| compound | symmetry | functional | remark | result |
|---|---|---|---|---|
| Se-Sb-As-Ge glass (25 at.% Sb, 20 at.% As and 12 at.% Ge, balance Se) | - | ML-r²SCAN+D3 | a learned potential made the glass | predicted energy gap excluding band tails 1.36 eV |
| ZrGe contact on AlN(000-1) | - | ML-r2SCAN | - | interfacial energy 2.26 J/m² |
| Au(111)/LiF(100) | - | ML-r²SCAN+rVV10 with HSE06 band edges | this method failed a lab check | Schottky barrier Φn 5.58 eV |
| lithium ditellurite | R3 | ML-HSE06, on the structure from r²SCAN | - | optical permittivity ε_opt 3.38 |